# Learned estimates of DFT results for possibly hypothetical materials

We ran ML-HSE06 on FrSbSe2 (C2/c) and found that its estimated lowest direct energy gap with spin–orbit effects is 2.22 eV. We ran ML-r2SCAN+rVV10 on Na4MgGe2S6 (C2) and found that its estimated lowest direct energy gap with spin–orbit effects is 3.10 eV. We ran ML-r2SCAN+rVV10 on Cs2Mg2Te2S (C2/m) and found that its estimated lowest direct energy gap with spin–orbit effects is 2.88 eV. We ran ML-HSE06 on RbNa2Tl3Cl6 (P-1) and found that its estimated lowest direct energy gap with spin–orbit effects is 4.06 eV. We ran ML-HSE06 on FrUVO6 (P2_1/c) and found that its estimated lowest direct energy gap with spin–orbit effects is 3.67 eV. We ran ML-r2SCAN+rVV10 on K4Ta2S11 (Immm) and found that its estimated lowest direct energy gap with spin–orbit effects is 1.91 eV. When TbWO4F (P-1) is calculated with ML-r2SCAN (remark: 4f levels left out), the estimated lowest direct energy gap with spin–orbit effects is 4.93 eV. We ran ML-HSE06 on ZrCd3In3Br3O8 (P-1) and found that its estimated lowest direct energy gap with spin–orbit effects is 2.75 eV.